Output of a DFT surrogate for possibly hypothetical materials

We ran ML-DFT-r2SCAN on the MoY–HfO<sub>2</sub> interface (remark: a learned potential made the glass; this method failed a lab check) and found that its effective work function (EWF) is 3.29 eV.
We ran ML-DFT-r2SCAN on Hf3Al on amorphous SiO2 (remark: a learned potential made the glass; this method failed a lab check) and found that its effective work function (EWF) is 3.82 eV.
We ran ML-DFT-r2SCAN on the crystalline TaAlN<sub>2</sub>–Al<sub>2</sub>O<sub>3</sub> interface, with 4.5 O/nm² at the interface (remark: a learned potential made the glass; this method failed a lab check) and found that its effective work function (EWF) is 4.25 eV.
When the Fe<sub>3</sub>Ag–Al<sub>2</sub>O<sub>3</sub> interface is calculated with ML-DFT-r2SCAN (remark: a learned potential made the glass; this method failed a lab check), the effective work function (EWF) is 4.14 eV.